compound & symmetry & theory & result \\
\hline
Te$_{2}$Mo$_{6}$Se$_{5}$S$_{5}$ & #14 & ML-r2SCAN & electronic dielectric permittivity ε$_{el}$ (r2SCAN meta-GGA) 13 \\
U$_{2}$O$_{3}$ & #167 & ML-r2SCAN+U and HSE06 & ε$_{∞}$ 7.7 \\